Hf2CuB2 in Cmmm; ML-r2SCAN, from the Fermi surface; average unscreened plasma frequency: 4.55 eV
Sr2SnAu in Pnma; ML-r2SCAN meta-GGA; ωp: 1.99 eV
Li₄LaP₂ in #166; ML-r2SCAN meta-GGA; ωp: 2.95 eV
NiFeSc4S8 in F-43m; ML-r2SCAN meta-GGA; ωp: 0.71 eV
Ti₂WSi in #123; ML-r2SCAN meta-GGA; Drude plasma frequency calculated with r2SCAN: 3.98 eV
MgPt₄Cu₄ in #139; ML-r2SCAN meta-GGA; ωp: 5.63 eV
Ce₃La in #221; ML-r2SCAN meta-GGA; ωp: 3.40 eV
Ta₅Si₃Mo₅S₆ in #167; ML-r2SCAN+rVV10; ωp: 2.12 eV
Li₄Ca₄Pr₃Co₂Sn in #8; ML-r2SCAN meta-GGA; ωp: 1.53 eV
YCoIn₂ in #63; ML-r2SCAN meta-GGA; ωp: 2.79 eV
HfNiB in Pnma; ML-r2SCAN meta-GGA; ωp: 3.57 eV
Al₂Ge₃SbPd₁₃ in #12; ML-r2SCAN meta-GGA; ωp: 4.06 eV
SrMgRh in I4/mmm; ML-r2SCAN meta-GGA; ωp: 3.54 eV
MoPt12Ni3 in P4/mmm; ML-r2SCAN meta-GGA; ωp: 3.68 eV
Sr₄Pd₂Ga₃ in #12; ML-r2SCAN meta-GGA; ωp: 2.99 eV
YCu₈Zn₄ in #139; ML-r2SCAN meta-GGA; ωp: 5.64 eV
Os₂Al₂Si in #139; ML-r2SCAN meta-GGA; ωp: 4.16 eV
Sc₃Mg₃Pt₂ in #123; ML-r2SCAN meta-GGA; ωp: 3.73 eV
NbPdAu2 in Pmm2; ML-r2SCAN meta-GGA; ωp: 5.55 eV
Sr₂Mn₂CuGe₄Pt₃ in #82; ML-r2SCAN meta-GGA; ωp: 3.10 eV
Sc3Zr3VSb2 in P-62m; ML-r2SCAN meta-GGA; ωp: 1.73 eV
LaCo₄GeAl₂ in #13; ML-r2SCAN meta-GGA; ωp: 2.67 eV
La2MgSn in P21/m; ML-r2SCAN meta-GGA; ωp: 1.87 eV
La₂ZrSiNi₁₃ in #5; ML-r2SCAN meta-GGA; ωp: 2.28 eV
Ir₅Mg₂Si in #55; ML-r2SCAN meta-GGA; ωp: 3.05 eV
Cu5GeSb in P4/mmm; ML-r2SCAN meta-GGA; ωp: 6.50 eV
Mo4RhGa in I422; ML-r2SCAN meta-GGA; ωp: 3.89 eV
Zr₄ScMn₄Si₄B₆ in #59; ML-r2SCAN meta-GGA; ωp: 1.75 eV
Mg₃WN₃ in #63; ML-r2SCAN meta-GGA; ωp: 2.48 eV
DyHfTi₂Ga₂ in #31; ML-r2SCAN meta-GGA; ωp: 2.08 eV
Hf₂VRh₅ in #55; ML-r2SCAN, from the Fermi surface; average unscreened plasma frequency: 2.74 eV
Hf6CrNi in I4/mmm; ML-r2SCAN meta-GGA; ωp: 3.09 eV